Properties predicted by machine learning (not simulated directly):

ML-r2SCAN+rVV10 gives Si14H14Br2NbO4 [C2/m] a CBM effective mass of 4.2 m₀. ML-r2SCAN, quasi-harmonic to first order gives Ho2Al [I4/mcm] a r²SCAN orientation-averaged coefficient of linear thermal expansion at 300 K of 11.5 ×10⁻⁶ K⁻¹. an ML model of a dielectric-dependent hybrid+SOC gives β-Ga2O3/β-Al1.5In0.5O3 on β-AlGaO3(010) (remark: this method failed a lab check) a valence band offset Ev(β-Ga2O3) − Ev(β-Al1.5In0.5O3) of 0.21 eV. ML-r2SCAN+rVV10 gives MnCO3·6H2O [C2/c] an incompressibility of 31.9 GPa. ML-r2SCAN+rVV10 gives K4Rb2Sn3Hg3Se12 [P-1] a κL (avg., isotopically pure, 300 K, r2SCAN-BTE) of 0.296 W/(m K). ML-HSE06+SOC gives the junction between In0.3125Ga0.6875As0.4375P0.5625 and Zn0.8125Cd0.1875S0.5625Te0.4375 grown on GaAs(001) (remark: this method failed a lab check) a valence band offset Ev(In0.3125Ga0.6875As0.4375P0.5625) − Ev(Zn0.8125Cd0.1875S0.5625Te0.4375) of 0.16 eV. ML-r2SCAN gives TiRh3 on CdS(000-1) a specific interface energy γi of 0.26 J/m². ML-r2SCAN+rVV10 gives ordered Y4Sn0.5Ge2.5 (112) [I-4] a surface formation energy of 1.38 J/m². ML-r2SCAN with HSE06 band edges gives a W dopant on an As site in CaMg2As2 [P-3m1] (in the growth that favours it most) (remark: further charges may be stable) a formation energy with the Fermi level at midgap of 2.98 eV. ML-HSE06 predicts that Cs2Hg6S7 [P42nm] has a high-frequency dielectric constant of 5.94. ML-r2SCAN gives Tl3Cd on amorphous HfO2 (remark: a learned potential made the glass; this method failed a lab check) an effective metal work function of 3.81 eV. ML-r2SCAN gives Ir2PtZn8 [Cmmm] an elastic shear modulus of 51 GPa. ML-r2SCAN gives Sr2BiIrTe6 [R-3] an E_f of -0.79 eV atom⁻¹. ML-HSEsol gives Rb2LiVO4 [Cmc21] a predicted Eg of 5.67 eV. ML-r2SCAN predicts that Nb2Co3Ru3 [Pmmm] has a predicted Eg of 0.00 eV. ML-r2SCAN+rVV10 gives amorphous Al–Ge–Sb–Se (12 at.% Al, 35 at.% Ge, 8 at.% Sb and 45 at.% Se) (remark: a learned potential made the glass) a Young's modulus of 35.5 GPa.